Output of a DFT surrogate for possibly hypothetical materials (not calculations).

[ML-r2SCAN+rVV10 shifted to the HSE06 gap] Cs2Cu2USe4 (space group No. 12): Δn at 589 nm = 0.6
[ML-r2SCAN shifted to the HSE06 gap] Fr2K2OsO4 (space group No. 12): Δn at 589 nm = 0.3
[an ML model of an independent-particle absorption spectrum (r2SCAN, shifted to HSE06's gap)] CdAg2Ge2TeO6 (space group I41/a): Δn at 589 nm = 0.13
[an ML model of an independent-particle absorption spectrum (r2SCAN+rVV10, shifted to HSE06's gap)] Be2OSe (space group No. 160): Δn at 589 nm = 0.05
[ML-r2SCAN+U shifted to the HSE06 gap] Y2NiGeO6 (space group P21/c): Δn at 589 nm = 0.03
[ML-r2SCAN+rVV10 shifted to the HSE06 gap] KLi2P (space group No. 59): Δn at 589 nm = 0.24
[ML-r2SCAN shifted to the HSE06 gap] ordered Ca0.5Sr1.5Ge (space group No. 26): Δn at 589 nm = 0.4
[ML-r2SCAN shifted to the HSE06 gap] Ag3Y2USe6 (space group No. 12): Δn at 589 nm = 0.4
[ML-r2SCAN+rVV10 shifted to the HSE06 gap] Rb2KSr2Br7 (space group No. 2): Δn at 589 nm = 0.008
[an ML model of an independent-particle absorption spectrum (r2SCAN, shifted to HSE06's gap)] LaSnO3 (space group No. 62): Δn at 589 nm = 0.11
[ML-r2SCAN shifted to the HSE06 gap] Li3Sc2USe6 (space group No. 12): Δn at 589 nm = 0.5
[ML-r2SCAN+rVV10 shifted to the HSE06 gap] Fr3Cs2Sr2TiBr13 (space group P21/m): Δn at 589 nm = 0.022